Surrogate-model predictions

Task: estimate the surrogate r2SCAN result for O on As moving with a neighbouring V_As in the 0 charge state in GaAs (space group F-43m) (zinc-blende).
Answer: migration barrier 2.51 eV

Q: What does ML-predicted r2SCAN give for the -2 state of vacancy-mediated S_O (V_O partner) in ZrSiO4 (space group I41/amd) (zircon-type)?
A: The hopping barrier for long-range diffusion is 4.22 eV.

Task: estimate the ML-HSE06 result for Cr interstitial carrying total charge +1 in ZnSe (zinc-blende).
Answer: kinetic barrier to long-range diffusion 0.51 eV

Q: What does ML-r2SCAN give for migration of interstitial Au in GaP (space group F-43m) (zinc-blende, charge -1)?
A: The rate-limiting migration barrier is 0.68 eV.